# Output of a DFT surrogate for real and hypothetical materials (not simulated directly)

[ML-r2SCAN meta-GGA] Ca6Hf5TiO18 (space group C2/m, No. 12) (remark: without LO-TO splitting): highest phonon wavenumber at q = 0 (without LO–TO splitting) = 789 cm⁻¹
[ML-r2SCAN meta-GGA] Al2CuAgS4 (space group P-1, No. 2) (remark: without LO-TO splitting): highest phonon wavenumber at q = 0 (without LO–TO splitting) = 473 cm⁻¹
[ML-r2SCAN+rVV10] Ca2PbTe3 (space group P4/nmm) (remark: without LO-TO splitting): highest phonon wavenumber at q = 0 (without LO–TO splitting) = 190 cm⁻¹
[ML-r2SCAN meta-GGA] Li6SiO4(SeO4) (space group I4_1/amd, No. 141) (remark: without LO-TO splitting): highest phonon wavenumber at q = 0 (without LO–TO splitting) = 994 cm⁻¹
[ML-r2SCAN meta-GGA] Bi(CN2)F (space group P2_1/m, No. 11) (remark: without LO-TO splitting): highest phonon wavenumber at q = 0 (without LO–TO splitting) = 2044 cm⁻¹
[ML-r2SCAN meta-GGA] LiAlSiO4 (space group P6422) (remark: without LO-TO splitting): highest phonon wavenumber at q = 0 (without LO–TO splitting) = 1107 cm⁻¹
[ML-r2SCAN meta-GGA] RbBaSr2F7 (space group Fdd2) (remark: without LO-TO splitting): highest phonon wavenumber at q = 0 (without LO–TO splitting) = 378 cm⁻¹
[ML-r2SCAN meta-GGA] Hf5Ti12Ru2O39 (space group Pbca, No. 61) (remark: without LO-TO splitting): highest phonon wavenumber at q = 0 (without LO–TO splitting) = 861 cm⁻¹